Surrogate-model predictions

According to surrogate r2SCAN+rVV10, LaRh₂(111) grown on CaGa₄O₇(100) (remark: this method failed a lab check: work of separation) has a work of separation of 3.15 J/m².
At the surrogate r2SCAN+rVV10 level, CoSi(111) grown on Ca₂Pt₃O₈(0001) (remark: this method failed a lab check: work of separation) shows a work of separation of 1.94 J/m².
At the surrogate r2SCAN+rVV10 level, a film of Sn(100) on LaGaO₃(010) (orthorhombic perovskite type) (remark: this method failed a lab check: a work of adhesion's change between two substrates) shows a work of separation of 1.37 J/m².
At the surrogate r2SCAN+rVV10 level, LuMg(111) grown on ZrB₁₂(111) shows a work of separation of 5.04 J/m².
According to surrogate r2SCAN+rVV10, La₂Zr₂O₇(110) grown on CdZnTe₂(100) [zincblende (110)] has a work of separation of 0.48 J/m².
At the surrogate r2SCAN+rVV10 level, a film of NiAl(110) on NiSi₂(111) (fluorite type) (remark: this method has passed no lab check, and failed one on pairs that react) shows a work of separation of 2.47 J/m².
According to surrogate r2SCAN+rVV10, HfRu(110) grown on LiPd(101̄0) has a work of separation of 3.76 J/m².
At the surrogate r2SCAN+rVV10 level, Y₂C(101̄4) grown on ZrSi₂(010) shows a work of separation of 3.34 J/m².
At the surrogate r2SCAN+rVV10 level, MnIr(112) grown on Pt₂Si(101) shows a work of separation of 3.44 J/m².
At the surrogate r2SCAN+rVV10 level, Im-3m Nb(110) on Pbca PdSe2(001) (remark: this method failed a lab check: work of separation) shows a work of separation of 2.85 J/m².
According to surrogate r2SCAN+rVV10, Fm-3m PbSe(100) on Fm-3m NiO(100) has a work of separation of 0.77 J/m².
At the surrogate r2SCAN+rVV10 level, CuCl(100) grown on AlGa₃N₄(010) [wurtzite (11-20)] shows a work of separation of 1.25 J/m².